Q: What does ML-r2SCAN give for amorphous Al0.74Y0.14B0.12O0.435N0.71 (remark: a learned potential made the glass)?
A: The static k value is 11.0.

Q: What does ML-r2SCAN+rVV10 give for Ba3Br5Cl (C2/c)?
A: The valence-band hole effective mass is 2.97 m₀.

Task: estimate the ML-r2SCAN+rVV10 result for Sb2Te3 monolayer/CoSi2(110).
Answer: Wad (unrelaxed) 1.19 J m⁻²

Task: estimate the ML-r2SCAN+rVV10 with HSE06 band edges result for a Cl atom occupying a S lattice site in Pd3P2S8 (P-3m1) (in the growth that favours it most) (remark: further charges may be stable).
Answer: defect formation energy E^f for a mid-gap Fermi level 0.85 eV

Q: What does ML-r2SCAN+U give for TaNi2Sn2SbMo2O12 (P-1)?
A: The valence-band hole effective mass is 3.3 m₀.

Task: estimate the ML-LDA result for BaZrTiTaN4 (R3m).
Answer: shear modulus G 131 GPa

Q: What does ML-r2SCAN give for amorphous Zr49B31N20 (remark: a learned potential made the glass)?
A: The mass per unit volume is 6.05 g/cm^3.

Q: What does ML-r2SCAN+rVV10 give for a-SiLuON (23.7 at.% Si, 13.9 at.% Lu, 50.5 at.% O and 11.9 at.% N) (remark: a learned potential made the glass)?
A: The mass per unit volume is 5.10 g/cm^3.

Task: estimate the ML-r2SCAN result for ZnSrO2 (P41212).
Answer: predicted bandgap energy 2.80 eV

Task: estimate the ML model of a dielectric-dependent hybrid with spin–orbit coupling result for β-Al0.75Ga1.25O3/β-Al1.25Ga0.75O3, pseudomorphic on β-AlIn0.5Ga0.5O3(010) (remark: this method failed a lab check).
Answer: conduction-band offset (β-Al1.25Ga0.75O3 minus β-Al0.75Ga1.25O3) 0.50 eV

Q: What does ML-r2SCAN give for TmIr4Zr4 (P42/nmc)?
A: The shear modulus G is 50 GPa.

Q: What does ML-r2SCAN give for Lu5Y5Ni4Pt4Au2Pb2Bi4Sb4 (I-4)?
A: The incompressibility is 94 GPa.